Surrogate-model predictions

## diamond, nearest-neighbor pair of a Mg_C substitution and La substituting for C
ML-estimated HSE06 results
binding energy (positive if they attract) (Fermi level at mid-gap): 6.3 eV

## HfZrO4 [Pc], complex of Na substituting for Zr and substitutional Ti on the Hf sublattice, an ordered alloy
ML-estimated HSE06 results
binding energy (positive if they attract) (Na_Zr(0) + Ti_Hf(0) → Na_Zr–Ti_Hf(0)): 0.5 eV